These calculated values have been blurred a little, so none is exact

θ-aluminium oxide, hafnium dopant on an aluminum site next to a silicon dopant on an aluminum site (HfAl–SiAl); approximate hybrid DFT (HSE06); complex binding energy (neutral defects, positive if bound): 2.11 eV